Approximate values from a learned model for real and hypothetical materials (not calculations)

With ML-r2SCAN+rVV10 with HSE06 band edges, we obtain for Fm-3m NaCl(110) on Immm RbO(011), fit 2 a valence band lineup (NaCl measured from RbO) of -4.2 eV.
Calculations on a neutral vacant tungsten site in monoclinic W<sub>3</sub>Mo<sub>3</sub>Fe<sub>7</sub> (space group C2/m) (tungsten-rich environment) with ML-DFT-r2SCAN yield an energy of formation of 2.5 eV.
With ML-r2SCAN+U, we obtain for trigonal Ni<sub>14</sub>Co<sub>4</sub>Pu<sub>3</sub>Na<sub>6</sub>O<sub>32</sub> (space group P-3m1) a compression modulus of 143 GPa.
With ML-DFT-r2SCAN, we obtain for triclinic Sn<sub>2</sub>Ag<sub>2</sub>Tl<sub>2</sub>RbCsBr<sub>10</sub> (space group P-1) a shear modulus G of 6 GPa.
With ML-r2SCAN+rVV10, we obtain for triclinic C<sub>16</sub>H<sub>12</sub>BrNO<sub>3</sub> (space group P-1) an electron effective mass of 8 mₑ.
With ML-r2SCAN+rVV10, we obtain for the monoclinic NiHfS<sub>3</sub> (001) surface (space group P2<sub>1</sub>/c) a VBM depth below vacuum of 6.0 eV.
Calculations on 1L SnS contacted by AuAl<sub>2</sub>(111) with ML-r2SCAN+rVV10 yield an unrelaxed W<sub>sep</sub> of 1.2 J/m².
Calculations on the (001) surface of Li5TiP3 (space group C2/c) (from the bulk band edges) with ML-DFT-HSE06 yield a VBM depth below vacuum of 4.0 eV.
Calculations on CrNb2C3 (space group C2/m) with ML-DFT-r2SCAN yield an intraband plasma frequency of 3.7 eV.
With ML-DFT-r2SCAN, we obtain for the monoclinic Sn<sub>4</sub>In<sub>5</sub>Sr<sub>2</sub> (010) surface (space group C2/m) a surface energy γ of 0.4 J/m².
With ML-DFT-HSE06, we obtain for the cubic La<sub>3</sub>AsTe<sub>3</sub> (100) surface (space group I4<sub>1</sub>32) (from the bulk band edges) a VBM depth below vacuum of 4.9 eV.
Calculations on bilayer CoAl2Se4 with ML-r2SCAN+rVV10 (remark: this method failed a lab check) yield an ideal work of separation of 0.26 J/m².
With ML-r2SCAN+rVV10, we obtain for orthorhombic TaVO<sub>5</sub>(100) on cubic TaN(100) (remark: this method failed a lab check) a work of separation W<sub>sep</sub> of 1.6 J/m².
With ML-DD-RSH-CAM with spin-orbit coupling, we obtain for monoclinic Al<sub>5</sub>As<sub>3</sub>S<sub>3</sub> (space group Cm) a predicted electronic band gap of 2.7 eV.
Calculations on orthorhombic ScTe<sub>2</sub> (space group Pnnm) with ML-HSEsol (remark: without LO-TO splitting) yield a highest Γ-point phonon frequency of 229 cm-1.
With ML-DFT-r2SCAN, we obtain for Cs4K2U3S12 (space group I4/mmm) a shear modulus G of 15 GPa.